Estimated by a model fitted to DFT

Ba5Nb4O15(0001) (P-3m1) with an In(101) (I4/mmm) overlayer by estimated r2SCAN+rVV10 (remark: this method failed a lab check: work of separation) => separation work 0.48 J m⁻²
P63/mmc Sr(10-10) on Pm-3m FeNi3(111) by estimated r2SCAN+rVV10 => separation work 2.29 J m⁻²
BeTe(110) (F-43m) with a KAuO2(010) (Pmmm) overlayer by estimated r2SCAN+rVV10 => separation work 0.24 J m⁻²
Na3Sb(0001) (P6_3/mmc) with a GaN(10-10) (P6_3mc) overlayer by estimated r2SCAN+rVV10 => separation work 0.93 J m⁻²
OsSi(100) (P2_13) with an YN(100) (Fm-3m) overlayer by estimated r2SCAN+rVV10 => separation work 2.86 J m⁻²
NaCl(110) (Fm-3m) with an YPt2(110) (Fd-3m) overlayer by estimated r2SCAN+rVV10 (remark: this method failed a lab check: work of separation) => separation work 0.67 J m⁻²
LaOF(101) (P4/nmm) with a CaAg(010) (Cmcm) overlayer by estimated r2SCAN+rVV10 (remark: this method failed a lab check: work of separation) => separation work 0.73 J m⁻²
Bi(0001) (R-3m) with a WSi2(001) (I4/mmm) overlayer by estimated r2SCAN+rVV10 => separation work 0.9 J m⁻²